formula  functional  remark  formation energy [eV/atom]
melt-quenched amorphous Se$_{0.57}$Sb$_{0.25}$Ge$_{0.12}$Te$_{0.06}$  ML-r2SCAN+rVV10  a learned potential made the glass  -0.17
melt-quenched amorphous silicon zirconium oxynitride (Zr/(Si+Zr) = 0.43, N/(N+O) = 0.09)  ML-r2SCAN+rVV10  a learned potential made the glass  -3.03
melt-quenched amorphous S$_{0.43}$Ge$_{0.38}$Te$_{0.19}$  ML-r2SCAN+rVV10  a learned potential made the glass  -0.16
a-W$_{0.53}$Si$_{0.32}$Mg$_{0.15}$  ML-r2SCAN  a learned potential made the glass  0.15
melt-quenched amorphous Ta$_{0.6}$Y$_{0.4}$O$_{2.1}$  ML-r2SCAN+rVV10  a learned potential made the glass  -3.37
amorphous In73Al15Si12 oxide  ML-r2SCAN+rVV10  a learned potential made the glass  -2.15
melt-quenched amorphous C$_{0.9}$Hf$_{0.07}$H$_{0.03}$ (ρ = 2.680 g/cm³)  ML-r2SCAN+rVV10  a learned potential made the glass  0.50
melt-quenched amorphous Si$_{0.49}$La$_{0.41}$Ge$_{0.1}$O$_{1.79}$  ML-r2SCAN+rVV10  a learned potential made the glass  -3.22
melt-quenched amorphous Te$_{0.84}$Li$_{0.16}$O$_{1.76}$  ML-r2SCAN+rVV10  a learned potential made the glass  -1.19
melt-quenched amorphous Hf$_{0.45}$Sn$_{0.32}$Si$_{0.23}$O$_2$  ML-r2SCAN+rVV10  a learned potential made the glass  -2.86
amorphous As26Sb10Te64  ML-r2SCAN+rVV10  a learned potential made the glass  0.09
amorphous Nb7Se93  ML-r2SCAN+rVV10  a learned potential made the glass  -0.03
melt-quenched amorphous hafnium aluminum oxynitride (Al/(Hf+Al) = 0.49, N/(N+O) = 0.05)  ML-r2SCAN+rVV10  a learned potential made the glass  -3.39
amorphous Mg61W39  ML-r2SCAN  a learned potential made the glass  0.38
amorphous Ga21Mo13Ge6Te60  ML-r2SCAN+rVV10  a learned potential made the glass  -0.19
melt-quenched amorphous Si$_{0.74}$Pb$_{0.26}$O$_{1.74}$  ML-r2SCAN+rVV10  a learned potential made the glass  -2.66
melt-quenched amorphous aluminum boron oxynitride (B/(Al+B) = 0.29, N/(N+O) = 0.17)  ML-r2SCAN+rVV10  a learned potential made the glass  -2.68
melt-quenched amorphous Ta$_{0.79}$Ge$_{0.13}$Se$_{0.08}$  ML-r2SCAN+rVV10  a learned potential made the glass  -0.07
a-Fe$_{0.73}$Ni$_{0.17}$Nb$_{0.1}$  ML-r2SCAN  a learned potential made the glass  0.11
melt-quenched amorphous B$_{0.59}$Te$_{0.2}$Ge$_{0.14}$Ga$_{0.07}$O$_{1.67}$  ML-r2SCAN+rVV10  a learned potential made the glass  -2.04
melt-quenched amorphous Sc$_{0.73}$La$_{0.27}$O$_{1.5}$  ML-r2SCAN+rVV10  a learned potential made the glass  -3.77
melt-quenched amorphous Y$_{0.58}$Al$_{0.24}$Zr$_{0.18}$O$_{1.59}$  ML-r2SCAN+rVV10  a learned potential made the glass  -3.68
a-Co$_{0.61}$Ta$_{0.18}$B$_{0.11}$Fe$_{0.1}$  ML-r2SCAN  a learned potential made the glass  0.01
amorphous Si57H18C12B13 at 2.675 g/cm³  ML-r2SCAN+rVV10  a learned potential made the glass  0.27